GdY2Bi3O9 (space group No. 2), temperature: 300 K | ML-r2SCAN+U | phonon thermal diffusivity D_ph 0.7 mm²/s
Tb2MnSe4 (space group No. 227), temperature: 300 K | ML-r2SCAN+rVV10 | phonon thermal diffusivity D_ph 2.8 mm²/s
Ba3V2Co6P6S24O5 (space group No. 2), temperature: 300 K | ML-r2SCAN+U | phonon thermal diffusivity D_ph 0.7 mm²/s
ZnZrN2 (space group R-3m), at 300 K | ML-r2SCAN meta-GGA | phonon thermal diffusivity D_ph 2.2 mm²/s
BaSm2O4 (space group No. 62), temperature: 300 K | ML-r2SCAN meta-GGA | phonon thermal diffusivity D_ph 1.8 mm²/s
SrTiSiO5 (space group No. 15), temperature: 300 K | ML-r2SCAN meta-GGA | phonon thermal diffusivity D_ph 1.4 mm²/s
BaAcAgTe3 (space group No. 160), temperature: 300 K | ML-r2SCAN+rVV10 | phonon thermal diffusivity D_ph 1.1 mm²/s
CaCu3Fe2Ta2O12 (space group Pn-3), at 300 K | ML-r2SCAN+U | phonon thermal diffusivity D_ph 2.0 mm²/s
CaLa2O4 (space group No. 227), temperature: 300 K | ML-r2SCAN meta-GGA | phonon thermal diffusivity D_ph 3.5 mm²/s
RbSmSnS4 (space group No. 19), temperature: 300 K | ML-r2SCAN+rVV10 | phonon thermal diffusivity D_ph 0.7 mm²/s
Fe3ScO6 (space group C2/c), at 300 K | ML-r2SCAN+U | phonon thermal diffusivity D_ph 3.5 mm²/s
VMo2O7 (space group R-3c), at 300 K | ML-r2SCAN+U | phonon thermal diffusivity D_ph 2.3 mm²/s